Estimates, from a fitted model

# ML-estimated work function φ [eV]
Cu0.98Ni0.02: 4.65
Rb3ErCl6: 3.95
FeSb: 4.66
ZrC0.8827Ru0.0273: 3.62
GaFeAg2Te4: 4.91
Ir0.36C0.54Sb0.84Se: 4.85
BaSeOF: 4.18
Sc3B4: 3.37
TlSnF3: 4.73
NdGa1.8In0.2 (P6/mmm): 3.92
ErGa3C3: 3.61
GaSiTe: 4.83
Fe3Au: 4.31
IrPSe4: 5.20
Ba15C19: 2.19
La0.9Sr0.1B6: 2.64